formula  symmetry  method  birefringence at long wavelengths
thallium gadolinium telluride (TlGdTe<sub>2</sub>)  R-3m  ML-r2SCAN+rVV10 shifted to the HSE06 gap  0.053